Values estimated by a neural network for real and hypothetical materials

We ran ML-r2SCAN on K3Cu8Te2Au4 [C2/m] and found that its ωp,max is 4.30 eV.
When Zr6ZnGa5 [Cmmm] is calculated with ML-r2SCAN, the ωp,max is 4.91 eV.
We ran ML-r2SCAN on La6Si2O [P21/c] and found that its ωp,max is 1.45 eV.
We ran ML-r2SCAN on Mn4Al6Zn2Pd9 [C2/m] and found that its ωp,max is 5.37 eV.
When Ba2PdFP2 [P-6m2] is calculated with ML-r²SCAN+rVV10, the ωp,max is 4.19 eV.
When Mg3GePd3Pt5 [Pmmm] is calculated with ML-r2SCAN, the ωp,max is 4.78 eV.
When the Ca-Pt-In-Sc compound Ca2Pt4InSc3 [P-3m1] is calculated with ML-r2SCAN, the ωp,max is 3.24 eV.
We ran ML-r2SCAN on the Fe-Ni-Ga compound Fe2NiGa [I4/mmm] and found that its ωp,max is 6.46 eV.
When Sc2ZrPdCu2Al3 [Amm2] is calculated with ML-r2SCAN, the ωp,max is 4.48 eV.
We ran ML-r2SCAN on La2AuSi (lanthanum gold silicide) [P21/m] and found that its ωp,max is 2.79 eV.
We ran ML-r²SCAN+rVV10 on AuInCrTe3 [Cmcm] and found that its ωp,max is 3.15 eV.
We ran ML-r2SCAN on the Sc-Mn-Zn compound Sc4MnZn3 [P4/mmm] and found that its ωp,max is 4.24 eV.
When Zr3NiIrPt3W2 [C2] is calculated with ML-r2SCAN, the ωp,max is 3.64 eV.
When the Cu-Au compound CuAu3 [P63/mmc] is calculated with ML-r2SCAN, the ωp,max is 8.30 eV.
When the Au-Sn compound Au3Sn [C2/c] is calculated with ML-r2SCAN, the ωp,max is 6.52 eV.
We ran ML-r2SCAN on TcPdAl2 [P4/mmm] and found that its ωp,max is 5.49 eV.
We ran ML-r2SCAN on the Mg-In-Ag compound Mg12In23Ag2 [Cm] and found that its ωp,max is 5.65 eV.
We ran ML-r2SCAN on the Ga-Ag-Pd-Au compound Ga21Ag6PdAu8 [C2/m] and found that its ωp,max is 5.99 eV.
We ran ML-r2SCAN on Pr2Ni3Si5 (praseodymium nickel silicide) [Ibam] and found that its ωp,max is 3.61 eV.
We ran ML-r2SCAN on the V-Ru-Pd compound VRu2Pd8 [C2/m] and found that its ωp,max is 3.52 eV.
When the Mg-Ca-Zn compound MgCaZn [C2/m] is calculated with ML-r2SCAN, the ωp,max is 5.45 eV.
We ran ML-r2SCAN on the Ni-Pd-Mo compound Ni2Pd5Mo [I4/mmm] and found that its ωp,max is 3.51 eV.
We ran ML-r2SCAN on the Zr-Ti-Ni compound Zr4TiNi [P4/mcc] and found that its ωp,max is 2.40 eV.
When the La-Sc-Ta-Rh compound LaSc2TaRh4 [P-31m] is calculated with ML-r2SCAN, the ωp,max is 3.68 eV.